# Values estimated by a neural network for possibly hypothetical materials (not first-principles results)

* Ni4CoFeHf6 in Imm2, orthorhombic: ML-DFT (r2SCAN) bulk modulus B_0 157 GPa
* P6322 Ni3N(10-11) on Fm-3m Al(100): ML-r2SCAN+rVV10 (remark: this method failed a lab check) work per unit area to separate the interface into two free surfaces 4.45 J/m²
* NbCuO3 in P-1, triclinic: ML-r2SCAN+U and HSE06 electronic part of the relative permittivity (ε_el) 5.26
* Cs3Y2N9H18 in R-3c, rhombohedral, (10-11) slab, from the bulk band edges: ML-hybrid DFT (HSE06) E_vac − E_VBM 4.53 eV